| formula | space group | system | functional | remark | result |
|---|---|---|---|---|---|
| CaMoO4 | I41/a | Nb on Mo's site | ML-r2SCAN with HSE06 band edges | further charges may be stable | transition level above valence band (0/-1) 1.41 eV |
| TiCuIn | No. 62 | (301) surface plane | ML-DFT-r2SCAN | - | work function 4.25 eV |